formula, method, contact potential [eV]
"A15 Nb₃Au(100)/cubic YMg(110), fit 2", ML-r2SCAN+rVV10, 0.5
"tetragonal TaAs(001)/orthorhombic CrB(010), fit 2", ML-r2SCAN+rVV10, 0.0
hexagonal TaB₂(101̄2)/cubic HfRu(111), ML-r2SCAN+rVV10, 0.1
P63/mmc V2AlC(0001) on Pnma NiSi(011), ML-r2SCAN+rVV10, 0.1
cubic ZrMo₂(111)/rutile RuO₂(100), ML-r2SCAN+rVV10, -1.8
cubic AcH₂(111)/cubic MgAu(111), ML-r2SCAN+rVV10, -1.9
hexagonal AlB₂(101̄1)/cubic Ir(110), ML-r2SCAN+rVV10, -0.6
"hexagonal MoC(112̄0)/hexagonal Co(0001), fit 2", ML-r2SCAN+rVV10, -0.7